Surrogate-model predictions

Compound, Method, Remark, Result
delafossite PtCoO2(0001)/hexagonal zinc sulfide (10-10) [4H polytype] interface, ML-r²SCAN+rVV10, this method failed a lab check: work of separation, interface separation energy 2.58 J/m^2
C49 zirconium disilicide (010)/orthorhombic indium(I) bromide (110) interface, ML-r²SCAN+rVV10, this method failed a lab check: work of separation, interface separation energy 1.26 J/m^2
hexagonal titanium monoselenide (10-10)/cubic potassium bromide (100) interface, ML-r²SCAN+rVV10, this method failed a lab check: work of separation, interface separation energy 0.19 J/m^2
tetragonal TiAlN2(110) [rock salt (100)]/cubic titanium nickel tin (110) interface, ML-r²SCAN+rVV10, this method failed a lab check: work of separation, interface separation energy 1.83 J/m^2
Fd-3m ZrMo2(111) on Pm-3m ZrIr3(111), ML-r²SCAN+rVV10, -, interface separation energy 5.67 J/m^2
tetragonal pentamolybdenum trisilicide (110)/rhombohedral RbTmO2(10-14) interface, ML-r²SCAN+rVV10, this method failed a lab check: work of separation, interface separation energy 1.46 J/m^2
C2/m Nb2Se(001) on Im-3m Mo(110), ML-r²SCAN+rVV10, -, interface separation energy 2.64 J/m^2
cubic neodymium monoselenide (100)/trigonal barium zincate (01-12) interface, ML-r²SCAN+rVV10, this method failed a lab check: work of separation, interface separation energy 1.46 J/m^2
monoclinic Nb6C5(11-1)/orthorhombic Pd2B(110) interface, ML-r²SCAN+rVV10, -, interface separation energy 3.1 J/m^2
tetragonal dicobalt boride (101)/orthorhombic CaNb2O4(011) interface, ML-r²SCAN+rVV10, this method failed a lab check: work of separation, interface separation energy 2.67 J/m^2
cubic niobium-germanium(111)/delafossite PtCoO2(0001) interface, ML-r²SCAN+rVV10, -, interface separation energy 5.96 J/m^2
cubic cobalt disilicide (111)/hcp osmium(10-10) interface, ML-r²SCAN+rVV10, -, interface separation energy 4.37 J/m^2
interface between tungsten(110) and B-terminated aluminium diboride-structured tantalum diboride (0001), ML-r²SCAN+rVV10, "this method has passed no lab check, and failed one on pairs that react", work of interfacial separation per unit area 4.97 J/m^2
rhombohedral sodium yttrium sulfide (0001)/CaFe2O4-type strontium indate (100) interface, ML-r²SCAN+rVV10, -, interface separation energy 1.28 J/m^2
1T'-MoTe2(001)/tetragonal zirconium monosulfide (001) interface, ML-r²SCAN+rVV10, -, interface separation energy 0.46 J/m^2
hexagonal nickel antimonide (10-10)/MoSi2-type TaNi2(001) interface, ML-r²SCAN+rVV10, -, interface separation energy 2.81 J/m^2